Output of a DFT surrogate (not simulated directly).

amorphous Si68B18Zr14 oxynitride with 10% N was studied in ML-r2SCAN with HSE06's shift (remark: a learned potential made the glass; this method failed a lab check), where its predicted optical band gap (Tauc) equals 5.24 eV. Within ML-r2SCAN with HSE06's shift, melt-quenched amorphous Hf0.81La0.19O1.61N0.2 (remark: a learned potential made the glass; this method failed a lab check) is found to have a predicted optical band gap (Tauc) of 4.26 eV. Within ML-r2SCAN with HSE06's shift, amorphous Si38Mo28W22Zr12 oxynitride with 33% N (remark: a learned potential made the glass; this method failed a lab check) is found to have a predicted optical band gap (Tauc) of 3.33 eV. Within ML-r2SCAN with HSE06's shift, melt-quenched amorphous As50Se32Te18 (remark: a learned potential made the glass; this method failed a lab check) is found to have a predicted optical band gap (Tauc) of 1.05 eV. Within ML-r2SCAN with HSE06's shift, melt-quenched amorphous SiO2–P2O5–Al2O3 (60.1 mol% SiO2, 28 mol% P2O5, 11.9 mol% Al2O3) (remark: a learned potential made the glass; this method failed a lab check) is found to have a predicted optical band gap (Tauc) of 7.55 eV. Within ML-r2SCAN with HSE06's shift, amorphous Si-La-Sr-O-N (cation ratio Si:La:Sr = 69:27:4, N/(N+O) = 0.72) (remark: a learned potential made the glass; this method failed a lab check) is found to have a predicted optical band gap (Tauc) of 4.04 eV. melt-quenched amorphous Ge71Sb29 was studied in ML-r2SCAN with HSE06's shift (remark: a learned potential made the glass; this method failed a lab check), where its predicted optical band gap (Tauc) equals 0.27 eV. melt-quenched amorphous La2O3–Ta2O5–TiO2–GeO2 (23.6 mol% La2O3, 19.3 mol% Ta2O5, 37.1 mol% TiO2, 20 mol% GeO2) was studied in ML-r2SCAN with HSE06's shift (remark: a learned potential made the glass; this method failed a lab check), where its predicted optical band gap (Tauc) equals 4.56 eV. amorphous Zr49Ni29Ta22 oxide was studied in ML-r2SCAN with HSE06's shift (remark: a learned potential made the glass; this method failed a lab check), where its predicted optical band gap (Tauc) equals 4.71 eV. melt-quenched amorphous Te38Se34Sb20S8 was studied in ML-r2SCAN with HSE06's shift (remark: a learned potential made the glass; this method failed a lab check), where its predicted optical band gap (Tauc) equals 0.77 eV. Within ML-r2SCAN with HSE06's shift, melt-quenched amorphous TeO2-ZrO2 (molar ratio 88:12) (remark: a learned potential made the glass; this method failed a lab check) is found to have a predicted optical band gap (Tauc) of 3.59 eV. Within ML-r2SCAN with HSE06's shift, amorphous Si79Ni12Ge9 oxide (remark: a learned potential made the glass; this method failed a lab check) is found to have a predicted optical band gap (Tauc) of 5.85 eV. amorphous Si57Ba24Ge19 oxide was studied in ML-r2SCAN with HSE06's shift (remark: a learned potential made the glass; this method failed a lab check), where its predicted optical band gap (Tauc) equals 5.68 eV. Within ML-r2SCAN with HSE06's shift, amorphous Fe52Al31Ni17 oxide (remark: a learned potential made the glass; this method failed a lab check) is found to have a predicted optical band gap (Tauc) of 3.94 eV. melt-quenched amorphous Si0.57Lu0.43O1.46N0.22 was studied in ML-r2SCAN with HSE06's shift (remark: a learned potential made the glass; this method failed a lab check), where its predicted optical band gap (Tauc) equals 5.33 eV. Within ML-r2SCAN with HSE06's shift, melt-quenched amorphous Ta2O5–ZrO2–Lu2O3–HfO2 (32.4 mol% Ta2O5, 40.3 mol% ZrO2, 11.5 mol% Lu2O3, 15.8 mol% HfO2) (remark: a learned potential made the glass; this method failed a lab check) is found to have a predicted optical band gap (Tauc) of 4.85 eV. Within ML-r2SCAN with HSE06's shift, amorphous In47Al28Zn17Nb8 oxide (remark: a learned potential made the glass; this method failed a lab check) is found to have a predicted optical band gap (Tauc) of 3.10 eV. Within ML-r2SCAN with HSE06's shift, melt-quenched amorphous Zn0.37Hf0.36Ta0.27O0.92N0.56 (remark: a learned potential made the glass; this method failed a lab check) is found to have a predicted optical band gap (Tauc) of 3.34 eV. Within ML-r2SCAN with HSE06's shift, melt-quenched amorphous Sb31S28Ag23Se18 (remark: a learned potential made the glass; this method failed a lab check) is found to have a predicted optical band gap (Tauc) of 1.03 eV. amorphous Si73N27 oxynitride with 25% N was studied in ML-r2SCAN with HSE06's shift (remark: a learned potential made the glass; this method failed a lab check), where its predicted optical band gap (Tauc) equals 4.94 eV. Within ML-r2SCAN with HSE06's shift, amorphous Ge27Sb27Zn9Se37 (remark: a learned potential made the glass; this method failed a lab check) is found to have a predicted optical band gap (Tauc) of 0.58 eV. melt-quenched amorphous S39Sb35As16Ge10 was studied in ML-r2SCAN with HSE06's shift (remark: a learned potential made the glass; this method failed a lab check), where its predicted optical band gap (Tauc) equals 0.87 eV. Within ML-r2SCAN with HSE06's shift, amorphous Ta53Zr32La15 oxide (remark: a learned potential made the glass; this method failed a lab check) is found to have a predicted optical band gap (Tauc) of 4.86 eV. melt-quenched amorphous Ta2O5-TeO2 (molar ratio 72.4:27.6) was studied in ML-r2SCAN with HSE06's shift (remark: a learned potential made the glass; this method failed a lab check), where its predicted optical band gap (Tauc) equals 4.40 eV. Within ML-r2SCAN with HSE06's shift, melt-quenched amorphous Te55Sb25Si20 (remark: a learned potential made the glass; this method failed a lab check) is found to have a predicted optical band gap (Tauc) of 0.89 eV. amorphous Sc95Sr5 oxide was studied in ML-r2SCAN with HSE06's shift (remark: a learned potential made the glass; this method failed a lab check), where its predicted optical band gap (Tauc) equals 5.36 eV. melt-quenched amorphous WO3-P2O5 (molar ratio 94.2:5.8) was studied in ML-r2SCAN with HSE06's shift (remark: a learned potential made the glass; this method failed a lab check), where its predicted optical band gap (Tauc) equals 3.92 eV. Within ML-r2SCAN with HSE06's shift, melt-quenched amorphous P0.6Al0.4O1.66N0.29 (remark: a learned potential made the glass; this method failed a lab check) is found to have a predicted optical band gap (Tauc) of 6.30 eV. Within ML-r2SCAN with HSE06's shift, melt-quenched amorphous ZrO2–La2O3–TeO2 (63.7 mol% ZrO2, 25 mol% La2O3, 11.2 mol% TeO2) (remark: a learned potential made the glass; this method failed a lab check) is found to have a predicted optical band gap (Tauc) of 4.47 eV. melt-quenched amorphous Ga2O3–HfO2–SiO2 (57.5 mol% Ga2O3, 26.8 mol% HfO2, 15.7 mol% SiO2) was studied in ML-r2SCAN with HSE06's shift (remark: a learned potential made the glass; this method failed a lab check), where its predicted optical band gap (Tauc) equals 4.14 eV. Within ML-r2SCAN with HSE06's shift, melt-quenched amorphous Pb64S27Si9 (remark: a learned potential made the glass; this method failed a lab check) is found to have a predicted optical band gap (Tauc) of 1.01 eV. Within ML-r2SCAN with HSE06's shift, melt-quenched amorphous Nb2O5–ZrO2–TiO2 (30.7 mol% Nb2O5, 58.8 mol% ZrO2, 10.5 mol% TiO2) (remark: a learned potential made the glass; this method failed a lab check) is found to have a predicted optical band gap (Tauc) of 4.27 eV.